Estimated by a model fitted to DFT

BaZnO2 (01-12) [P3_121] deposited on InGaAs2 (100) [P-4m2] [zincblende (110)] | ML-r2SCAN+rVV10 | work of separation W_sep: 1.2 J/m2
P42/mnm RuO2(101) on P63/m Nb3Se4(11-20) | ML-r2SCAN+rVV10 | work of separation W_sep: 1.2 J/m2
ErAs (100) [Fm-3m] deposited on ZrGe2 (001) [Cmcm] | ML-r2SCAN+rVV10 | work of separation W_sep: 1.3 J/m2
NdGa2 (10-11) [P6/mmm] deposited on ScRh3 (100) [Pm-3m] | ML-r2SCAN+rVV10 | work of separation W_sep: 4.2 J/m2